Machine-learning estimates, not calculations

compound  system  method  remark  result
silicon  nearest-neighbour configuration of Bi substituting for Si and interstitial Na  ML-HSE06  shallow levels aren't counted  +1/0 thermodynamic level below the CBM 0.19 eV
monoclinic HfO2  first-neighbour pair formed by the Y_Hf substitutional defect and substitutional In on the Hf site  ML-HSE06  shallow levels aren't counted  transition level below conduction band (+1/0) 5.41 eV
low quartz (SiO2)  niobium replacing a silicon atom paired with a nitrogen interstitial  ML-predicted HSE06  shallow levels aren't counted  0/-1 transition level relative to the CBM (downward) 1.55 eV